Surrogate-model predictions

| Formula | Method | Remark | Result |
|---|---|---|---|
| cubic TaN(100) deposited on orthorhombic BaTiO3(100) | estimated r2SCAN+rVV10 | this method failed a lab check: work of separation | ideal work of separation (W_sep) 2.13 J/m² |
| orthorhombic Nb3B4(001) deposited on tetragonal Mo5Si3(100) | estimated r2SCAN+rVV10 | - | ideal work of separation (W_sep) 4.63 J/m² |
| Im-3m Ir3Ge7(100) on P4/mmm CoPt(001) | estimated r2SCAN+rVV10 | - | ideal work of separation (W_sep) 3.69 J/m² |
| cubic MgTe2(110) deposited on cubic InP(110) | estimated r2SCAN+rVV10 | - | ideal work of separation (W_sep) 0.64 J/m² |
| Al(111)–α-MoB-type MoB(110) interface | estimated r2SCAN+rVV10 | this method has passed no lab check, and failed one on pairs that react | separation work 2.97 J/m² |
| monoclinic Zn3Mo2O9(001) deposited on hexagonal MgTe(11-20) | estimated r2SCAN+rVV10 | - | ideal work of separation (W_sep) 1.21 J/m² |
| cubic Fe(110) deposited on cubic MgTe2(110) | estimated r2SCAN+rVV10 | this method failed a lab check: work of separation | ideal work of separation (W_sep) 1.87 J/m² |
| tetragonal CuMnAs(001) deposited on orthorhombic Pd7Se4(100) | estimated r2SCAN+rVV10 | - | ideal work of separation (W_sep) 2.73 J/m² |
| Ga(010)–SiC(110) (zinc blende type) interface | estimated r2SCAN+rVV10 | this method failed its lab check | separation work 2.57 J/m² |
| Pm-3m CuAu3(111) on Pm-3m ScPt3(111) | estimated r2SCAN+rVV10 | - | ideal work of separation (W_sep) 3.4 J/m² |
| I4/mmm NbGa3(001) on Pm-3m Cu3Au(110) | estimated r2SCAN+rVV10 | - | ideal work of separation (W_sep) 3.14 J/m² |
| Li(110)–Ti-ended aluminium diboride-type TiB2(0001) interface | estimated r2SCAN+rVV10 | this method has passed no lab check, and failed one on pairs that react | separation work 2.23 J/m² |
| Fe(110)–Si3N4(10−10) (α-silicon nitride type) interface | estimated r2SCAN+rVV10 | this method failed its lab check | separation work 2.72 J/m² |
| orthorhombic SrGa2Te4(110) deposited on orthorhombic Ca3SiO(110) | estimated r2SCAN+rVV10 | - | ideal work of separation (W_sep) 1.54 J/m² |
| cubic Mo3Ge(111) deposited on fcc Cu(110) | estimated r2SCAN+rVV10 | - | ideal work of separation (W_sep) 4.05 J/m² |
| B2 HoMg(100) deposited on fcc Cu(111) | estimated r2SCAN+rVV10 | - | ideal work of separation (W_sep) 2.88 J/m² |
| C40 TaGe2(0001) deposited on tetragonal Ni3P(101) | estimated r2SCAN+rVV10 | - | ideal work of separation (W_sep) 3.25 J/m² |
| cubic Nb3Ge(100) deposited on cubic Ag2O(100) | estimated r2SCAN+rVV10 | this method failed a lab check: work of separation | ideal work of separation (W_sep) 4.68 J/m² |
| fcc Co(100) deposited on tetragonal Fe2B(001) | estimated r2SCAN+rVV10 | - | ideal work of separation (W_sep) 5.75 J/m² |
| Pd(001)–anti-CdI2-type Nb2C(01−11) interface | estimated r2SCAN+rVV10 | this method has passed no lab check, and failed one on pairs that react | separation work 4.17 J/m² |
| P4mm BaTiO3(110) on Fm-3m Rb2PtCl6(110) | estimated r2SCAN+rVV10 | - | ideal work of separation (W_sep) 0.32 J/m² |
| P63/mmc Pt2Si3(0001) on P-3m1 ZrTe2(0001) | estimated r2SCAN+rVV10 | - | ideal work of separation (W_sep) 1.05 J/m² |
| tetragonal ZrS(001) deposited on orthorhombic CoAsS(010) | estimated r2SCAN+rVV10 | this method failed a lab check: work of separation | ideal work of separation (W_sep) 0.65 J/m² |
| L12 ThRh3(111) deposited on hexagonal NbSi2(0001) | estimated r2SCAN+rVV10 | - | ideal work of separation (W_sep) 4.18 J/m² |
| L10 NbIr(101) deposited on tetragonal Cr5B3(112) | estimated r2SCAN+rVV10 | - | ideal work of separation (W_sep) 5.05 J/m² |
| L21 Co2FeAl(110) deposited on cubic Y2Ti2O7(110) | estimated r2SCAN+rVV10 | this method failed a lab check: work of separation | ideal work of separation (W_sep) 1.06 J/m² |
| rhombohedral YOF(0001) deposited on hexagonal K3P(10-10) | estimated r2SCAN+rVV10 | - | ideal work of separation (W_sep) 0.26 J/m² |
| Pnnm PtGe2(010) on P-3m1 CaZn2As2(10-11) | estimated r2SCAN+rVV10 | this method failed a lab check: work of separation | ideal work of separation (W_sep) 0.84 J/m² |
| WC-type ZrTe(10-10) deposited on cubic NbO(100) | estimated r2SCAN+rVV10 | - | ideal work of separation (W_sep) 1.52 J/m² |
| Pd(001) on SrF2(111) (fluorite structure) | estimated r2SCAN+rVV10 | this method failed a lab check: a work of adhesion's change between two substrates | separation work 0.62 J/m² |
| tetragonal Cu2CdSnS4(001) deposited on orthorhombic InGaN2(010) [wurtzite (10-10)] | estimated r2SCAN+rVV10 | - | ideal work of separation (W_sep) 1.13 J/m² |
| Pm-3n V3Sb(110) on P-3m1 Co2AlSi2(0001) | estimated r2SCAN+rVV10 | - | ideal work of separation (W_sep) 4.94 J/m² |